Estimated by a model fitted to DFT

formula & theory & ideal work of separation (W_sep) [J m-2] \\
\hline
LaRu2(111)/Pd3Te2(010) & surrogate r2SCAN+rVV10 & 2.63 \\